# Approximate values from a learned model for real and hypothetical materials

formula  space group  system  theory  defect formation energy [eV]
CoIr2O4  Fd-3m  neutral vacant oxygen site, μ_O at the O-rich limit  ML-PBE0  3.07
Eu2CrSbO6  P21/c  neutral vacant antimony site, μ_Sb at the Sb-rich limit  ML-r2SCAN+U  3.01
Au2NaS3  Fdd2  neutral vacant gold site, μ_Au at the Au-rich limit  ML-DFT-r2SCAN  0.96
Zr4TiN4  I4/m  neutral vacant nitrogen site, μ_N at the N-rich limit  ML-DFT-r2SCAN  3.89